A fitted model's guesses for real and hypothetical materials (not simulated directly):

With ML-r²SCAN+rVV10 with HSE06 band edges, we obtain for H vacancy in PH8C18O2F7 (P-4m2) (remark: further charges may be stable) a (0/+1) thermodynamic transition level above the valence band edge of 0.84 eV.

Calculations on tetragonal AlInAs$_{2}$ (100) [zincblende (110)] grown on orthorhombic Sr$_{3}$Sn$_{2}$O$_{7}$ (100) with ML-r²SCAN+rVV10 with HSE06 band edges yield a barrier height for holes going from AlInAs$_{2}$ to Sr$_{3}$Sn$_{2}$O$_{7}$ of 2.76 eV.

With ML-RPBE, we obtain for the (111) surface of La3Ir3O11 (Pn-3) a RPBE-calculated oxygen adsorption energy ΔE_O* of 1.21 eV.

Calculations on a Se$_\text{S}$ center in argyrodite Ag$_{8}$GeS$_{6}$ (in the growth that favours it most) with ML-r²SCAN with HSE06 band edges (remark: further charges may be stable) yield an energy of defect formation with the Fermi level at the gap centre of 0.01 eV.

With an ML model of a dielectric-dependent hybrid+SOC, we obtain for the SrZr$_{0.75}$Hf$_{0.25}$O$_{3}$–BaZrO$_{3}$ heterointerface, strained to LSAT (001) (remark: this method failed a lab check) a barrier height for holes going from SrZr$_{0.75}$Hf$_{0.25}$O$_{3}$ to BaZrO$_{3}$ of -0.08 eV.

With an ML model of the study of adsorption in HSE06 (starting from r²SCAN's structures), we obtain for a Rh$_{2}$SiSb(001) slab (Pmma) a hybrid-DFT (HSE06) adsorption energy for *H of -0.16 eV.

With ML-r²SCAN, we obtain for the CoCr–a-ZrO$_{2}$ interface (remark: a learned potential made the glass; this method failed a lab check) a WF_eff of 4.22 eV.

Calculations on MgSc2GaTiN5 (P3m1) (at 300 K) with ML-r²SCAN yield an isotopically pure lattice thermal conductivity of 15.9 W/m-K.

With ML-r²SCAN, we obtain for a Cu$_{6}$Be$_{17}$Ga(01-18) slab (R3m) a workfunction of 4.68 eV.

With ML-r²SCAN, we obtain for a-Si$_{30.9}$Ti$_{5.5}$O$_{45.2}$N$_{18.4}$ (remark: a learned potential made the glass) an estimated band gap E$_{g}$ including band-tail states of 2.02 eV.

With ML-r²SCAN, we obtain for YZr$_{2}$Co$_{2}$NiSb$_{3}$ (P3m1) a compression modulus of 124 GPa.

With ML-r²SCAN, we obtain for an amorphous SiO$_{2}$/HfO$_{2}$ stack with an oxide layer whose cations are 75% beryllium and 25% strontium (remark: a learned potential made the glass; this method failed a lab check; the HfO2 is largely crystalline) a threshold voltage shift of -0.315 V.

Calculations on HfI$_{2}$ (2L) with ML-r²SCAN+rVV10 (remark: this method failed a lab check) yield a W$_{sep}$ of 0.257 J/m^2.

Calculations on LaScO3/La0.5Y0.5Ga0.25Sc0.75O3 on SrHfO3(001) with an ML model of a dielectric-dependent hybrid+SOC (remark: this method failed a lab check) yield a barrier height for electrons going from LaScO$_{3}$ to La$_{0.5}$Y$_{0.5}$Ga$_{0.25}$Sc$_{0.75}$O$_{3}$ of 0.11 eV.

With ML-r²SCAN and r²SCAN+rVV10, we obtain for TlH3PO3F (P21/c) a high-frequency dielectric constant ε$_{∞}$ of 2.77.

Calculations on Si$_{6}$Ni$_{7}$W$_{2}$O$_{25}$ (P1) with ML-r²SCAN+U yield an effective mass of electrons of 17.2 m₀.